Rough figures, taken from calculations and perturbed at random.

According to approximate DFT-r2SCAN, the site energy when replacing silicon in the interior of Si0.75Ge0.25, with the main interface site taken as zero for the Si/Si0.75Ge0.25(001) heterostructure with Be replacing an interfacial Ge or Si atom (1.66×10¹⁴ per cm²) (remark: the alloy is an ordered stand-in) equals about 0.00 eV.
According to approximate DFT-HSE06, the interfacial interstitial energy relative to the main interface site for H as an interstitial at the interface of Si0.5Ge0.5 on Si(111) (1.95×10¹⁴ per cm²) (remark: the alloy is an ordered stand-in) equals 0.02 eV.
Approximate DFT-r2SCAN site energy when replacing indium in the interior of In0.5Ga0.5As, with the main interface site taken as zero for B substituting for Al, Ga or In at the In0.5Al0.5As/In0.5Ga0.5As(001) interface (1.44×10¹⁴ per cm²): about 0.04 eV.
As for the AlAs/GaAs(001) heterojunction with an interfacial O_As defect (1.56×10¹⁴ per cm²) (remark: a nearly equal site gives another shift), the total energy with the impurity replacing As in the first atomic layer of GaAs minus that with it at the main interface site with approximate DFT-r2SCAN comes out at 0.1 eV.
The energy change on moving the impurity from the main interface site to the In site in the second atomic layer of In0.5Ga0.5As for Sn substituting for Ga or In at the In0.5Ga0.5As/InP(001) interface (1.43×10¹⁴ per cm²), according to approximate DFT-r2SCAN, is -0.02 eV.
Density functional theory with approximate DFT-r2SCAN puts the energy difference, bulk interstitial in In0.5Al0.5As minus principal interface site for interstitial Cl at the In0.5Al0.5As/InP(001) interface (1.43×10¹⁴ per cm²) (remark: a nearly equal site gives another shift) at -0.1 eV.
Density functional theory with approximate DFT-r2SCAN puts the interfacial interstitial energy relative to the main interface site for the Cl interstitial at the interface between Si0.5Ge0.5 and the Si(001) substrate (1.69×10¹⁴ per cm²) (remark: the alloy is an ordered stand-in) at about 0.04 eV.
Applied to Al substituting for Ge or Si at the Si0.5Ge0.5/Si(110) heterointerface (1.19×10¹⁴ per cm²) (remark: the alloy is an ordered stand-in), approximate DFT-r2SCAN gives the relative energy when substituting for Si in the bulk-like region of Si (main interface site = 0) as 0.33 eV.
For the site energy when replacing aluminum in the interior of Al0.25Ga0.75N, with the main interface site taken as zero for Mn in place of Al or Ga at the interface of Al0.25Ga0.75N on GaN(0001) (2.85×10¹⁴ per cm²), the approximate DFT-r2SCAN value is 0.04 eV.
Result for Ge in place of Ga or In at the interface of In0.5Ga0.5As on InP(001) (1.43×10¹⁴ per cm²), approximate DFT-r2SCAN level, energy change on moving the impurity from the main interface site to the In site in the second atomic layer of In0.5Ga0.5As: 0.02 eV.
Within approximate DFT-r2SCAN, the energy with respect to the main interfacial site when replacing Ge in the first atomic layer of germanium for Sb in place of Ge at the interface of GaAs on Ge(110) (1.46×10¹⁴ per cm²) comes to about 0.0 eV.
The approximate DFT-r2SCAN result for the site energy when replacing phosphorus in the interior of In0.5Al0.5P, with the main interface site taken as zero of the In0.5Al0.5P/In0.5Ga0.5P(001) heterojunction with an interfacial N_P defect (1.55×10¹⁴ per cm²) is 0.0 eV.
The approximate DFT-HSE06 value of the site energy when replacing gallium in the interior of GaN, with the main interface site taken as zero for Cd in place of Al or Ga at the interface of Al0.25Ga0.75N on GaN(0001) (2.85×10¹⁴ per cm²) is about 0.0 eV.
Here the site energy when replacing indium in the interior of In0.5Al0.5As, with the main interface site taken as zero for Zn in place of Al, Ga or In at the interface of In0.5Al0.5As on In0.5Ga0.5As(001) (1.44×10¹⁴ per cm²) is given by approximate DFT-r2SCAN as about 0.19 eV.
If you need the site energy when replacing indium in the interior of In0.25Ga0.75N, with the main interface site taken as zero for Cd substituting for Ga or In at the In0.25Ga0.75N/GaN(0001) interface (2.85×10¹⁴ per cm²) (remark: a nearly equal site gives another shift), approximate DFT-r2SCAN gives -0.07 eV.
Note that the approximate DFT-r2SCAN total energy with the impurity replacing Ge in the first atomic layer of Si0.25Ge0.75 minus that with it at the main interface site for S in place of Ge or Si at the interface of Ge on Si0.25Ge0.75(001) (1.59×10¹⁴ per cm²) (remark: the alloy is an ordered stand-in) is 0.08 eV.
